Surrogate-model predictions

We ran estimated r²SCAN+rVV10 on cubic ZrO2(110) on orthorhombic ZnSiN2(010) and found that its separation work is 1.67 J m⁻².
We ran estimated r²SCAN+rVV10 on CoAl(110) on N-ended MoN(11−20) (δ-MoN structure) (remark: this method has passed no lab check, and failed one on pairs that react) and found that its ideal work of separation (W_sep) is 2.21 J m⁻².
When tetragonal FePd(001) on cubic Nb(110) is calculated with estimated r²SCAN+rVV10, the separation work is 4.85 J m⁻².
We ran estimated r²SCAN+rVV10 on tetragonal Co2B(211) on TiSi2(010) (Cmcm) and found that its separation work is 4.22 J m⁻².
When Pt(111) on Ti2N(110) (anti-rutile structure) is calculated with estimated r²SCAN+rVV10 (remark: this method has passed no lab check, and failed one on pairs that react), the ideal work of separation (W_sep) is 4.89 J m⁻².
We ran estimated r²SCAN+rVV10 on Fm-3m NiSi2(111) on P63/mmc MoS2(0001) (remark: this method failed a lab check: work of separation) and found that its separation work is 0.36 J m⁻².
When orthorhombic LaRh(111) on hexagonal Dy(0001) is calculated with estimated r²SCAN+rVV10, the separation work is 2.15 J m⁻².
When cubic Ta(100) on orthorhombic SrSi6N8(100) is calculated with estimated r²SCAN+rVV10 (remark: this method failed a lab check: work of separation), the separation work is 3.16 J m⁻².